About these data: all values are estimated by a machine-learned model of the named method and are neither calculated nor measured. Some random noise has been added.

System: substitutional Se on the Si site in the interfacial region of Be/SiGe(001) (remark: an idealized interface); functional: estimated r2SCAN; energy of segregation (dopant at the optimal interface site minus dopant in the semiconductor): -1.9 eV.
Property: best-site segregation energy (interface minus semiconductor interior); system: one Cr atom in an interstitial position at the interface that Si(110) forms with Pb (remark: an idealized interface); estimated r2SCAN value: about -1.4 eV.
Based on estimated r2SCAN, the best-site segregation energy for an interstitial Al atom at the boundary between Si(110) and a film of WGe2 (MoSi2 type) (remark: an idealized interface) is estimated at -2.55 eV.
The short answer is that the estimated r2SCAN interface segregation energy (referenced to the dopant inside the semiconductor, negative if the best interface site attracts it) for the TaCr2/Ge(001) interface with a single Pt interstitial (remark: an idealized interface) is about -3.1 eV.
With estimated r2SCAN, the separation energy per unit area (after relaxation, impurity kept on the side that minimizes the energy) for an overlayer of Pd(111) on α-cristobalite-type SiO2(101) with 2.4e14 N atoms per square centimetre at the buried interface (remark: not checked against measurements) is about 0.1 J/m².
For a single vanadium interstitial at the interface between amorphous Dy2O3 and SiGe(001) (remark: an idealized interface; a learned potential made the glass), estimated r2SCAN gives the segregation energy per atom (most stable interface position minus a position inside the semiconductor) as about -5.69 eV.
We consider the Sc/Ge(110) heterointerface hosting Al substituting for Ge (remark: an idealized interface), for which the estimated r2SCAN bulk-to-interface transfer energy (dopant energy at the best interface site minus that in the semiconductor) is about -0.6 eV.
The estimated r2SCAN value of the bulk-to-interface segregation energy for one C atom in an interstitial position at the Ge(110) face beneath a layer of TaPd2 (remark: an idealized interface) is -1.6 eV.
With exchange and correlation described by estimated r2SCAN, the work of adhesion (energy per area to part the interface into relaxed surfaces, leaving the impurity where the energy is lower) for the W(110)/ZrC(001) (rock salt structure) interface after the addition of 11.3 C atoms per square nanometre (remark: not checked against measurements) is 3.6 J/m2.
The segregation energy (negative when the best interface site is more stable than a site inside the semiconductor) that estimated r2SCAN assigns to an extra Pt atom between lattice sites at the interface that SiGe(001) forms with Hf5Ge3 (remark: an idealized interface) is -2.3 eV.
Turning to Cu(001) bonded to MoB(112) (α-MoB structure) with 14.3 B atoms per square nanometre in between (remark: this method has passed no lab check, and failed one on pairs that react), the estimated r2SCAN+rVV10 relaxed separation energy per unit area amounts to 3.2 J/m2.
The estimated HSE06 data give the sequential binding energy (energy with which the preformed neutral cluster holds one further neutral interstitial) for the vacancy-dopant cluster As3V in Ge after capturing Ta at an interstitial site as 2.2 eV.
Turning to an interface holding 1.4e15 atoms/cm² of S between Ru(0001) and rhombohedral perovskite-type LaAlO3(10-10) (remark: not checked against measurements), the estimated r2SCAN interfacial work of separation (both surfaces relaxed, impurity retained by the one that binds it more strongly) amounts to 0.0 J/m².
Estimated r2SCAN predicts the impurity-modified work of separation for RuAl(110) bonded to orthorhombic perovskite-type YAlO3(100) with C at an areal density of 2.6 nm^-2 in between (remark: not checked against measurements) to be 1.4 J/m².
With estimated HSE06, the neutral-state binding energy for the 1NN complex of Sn on the Ge sublattice with one Mn atom in an interstitial position in SiGe, ordered as zinc blende (the real alloy is random) is 0.09 eV.
Based on estimated HSE06, the defect-pair binding energy for a single Sc atom replacing Ge and Ta at a site normally held by Ge on neighbouring sites in SiGe, ordered as zinc blende (the real alloy is random) (remark: all defects neutral) is estimated at 1.4 eV.
We report the estimated HSE06 sequential binding energy (energy with which the preformed neutral cluster holds one further neutral interstitial) for a monovacancy with three Al substituted in its first shell in Ge (Fd-3m) with one Ti atom in an interstitial position attached as about 2.7 eV.
